Crystal, Theory, Remark, Result
BaTiO3/LaLuO3 on SrTiO3(001), an ML model of a dielectric-dependent hybrid + SOC, this method failed a lab check, conduction band step from BaTiO3 to LaLuO3 3.6 eV
PbHfO3/PbTiO3 heterostructure (substrate: LaScO3(001)), an ML model of a dielectric-dependent hybrid + SOC, this method failed a lab check, conduction band step from PbHfO3 to PbTiO3 -0.8 eV
SrZr0.5Ti0.5O3/LaScO3 heterostructure (substrate: SrTiO3(001)), an ML model of a dielectric-dependent hybrid + SOC, this method failed a lab check, conduction band step from SrZr0.5Ti0.5O3 to LaScO3 1.8 eV
β-(Al0.125Ga0.875)2O3/β-Al0.25In0.5Ga1.25O3 heterostructure (substrate: β-In0.25Ga1.75O3(010)), an ML model of a dielectric-dependent hybrid + SOC, this method failed a lab check, conduction band step from β-Al0.25Ga1.75O3 to β-Al0.25In0.5Ga1.25O3 -0.4 eV
LaAl0.75Lu0.25O3/NaTaO3 on BaTiO3(001), an ML model of a dielectric-dependent hybrid + SOC, this method failed a lab check, conduction band step from LaAl0.75Lu0.25O3 to NaTaO3 -2.1 eV
β-Al2O3/β-Al0.75In0.25GaO3 on β-In0.25Ga1.75O3(010), an ML model of a dielectric-dependent hybrid + SOC, this method failed a lab check, conduction band step from β-Al2O3 to β-Al0.75In0.25GaO3 -1.4 eV
SrTiO3/AgNbO3 heterostructure (substrate: NaSbO3(001)), an ML model of a dielectric-dependent hybrid + SOC, this method failed a lab check, conduction band step from SrTiO3 to AgNbO3 -0.7 eV
β-AlIn0.25Ga0.75O3/β-Ga2O3 on β-In0.25Ga1.75O3(−201), an ML model of a dielectric-dependent hybrid + SOC, this method failed a lab check, conduction band step from β-AlIn0.25Ga0.75O3 to β-Ga2O3 -0.7 eV
PbTiO3/CaHf0.5Sn0.5O3 heterostructure (substrate: Ba0.5Sr0.5TiO3(001)), an ML model of a dielectric-dependent hybrid + SOC, this method failed a lab check, conduction band step from PbTiO3 to CaHf0.5Sn0.5O3 2.7 eV
β-Al0.75In0.25GaO3/β-Al1.5In0.25Ga0.25O3 heterostructure (substrate: β-Al0.5Ga1.5O3(−201)), an ML model of a dielectric-dependent hybrid + SOC, this method failed a lab check, conduction band step from β-Al0.75In0.25GaO3 to β-Al1.5In0.25Ga0.25O3 0.5 eV
β-(In0.125Ga0.875)2O3/β-Al0.25In0.5Ga1.25O3 heterostructure (substrate: β-In0.25Ga1.75O3(010)), an ML model of a dielectric-dependent hybrid + SOC, this method failed a lab check, conduction band step from β-In0.25Ga1.75O3 to β-Al0.25In0.5Ga1.25O3 0.0 eV
β-Al1.25Ga0.75O3/β-Al0.75Ga1.25O3 on β-Al0.75In0.5Ga0.75O3(−201), an ML model of a dielectric-dependent hybrid + SOC, this method failed a lab check, conduction band step from β-Al1.25Ga0.75O3 to β-Al0.75Ga1.25O3 -0.4 eV
β-(Al0.375Ga0.625)2O3/β-AlGaO3 heterostructure (substrate: β-Al2O3(010)), an ML model of a dielectric-dependent hybrid + SOC, this method failed a lab check, conduction band step from β-Al0.75Ga1.25O3 to β-AlGaO3 0.3 eV
Sr0.5Pb0.5SnO3/K0.5Ag0.5NbO3 heterostructure (substrate: NdScO3(001)), an ML model of a dielectric-dependent hybrid + SOC, this method failed a lab check, conduction band step from Sr0.5Pb0.5SnO3 to K0.5Ag0.5NbO3 -0.8 eV
PbTiO3/BaZrO3 heterostructure (substrate: LSAT(001)), an ML model of a dielectric-dependent hybrid + SOC, this method failed a lab check, conduction band step from PbTiO3 to BaZrO3 1.4 eV
Ba0.5Ca0.5SnO3/Sr0.5Ca0.5ZrO3 heterostructure (substrate: GdScO3(001)), an ML model of a dielectric-dependent hybrid + SOC, this method failed a lab check, conduction band step from Ba0.5Ca0.5SnO3 to Sr0.5Ca0.5ZrO3 2.1 eV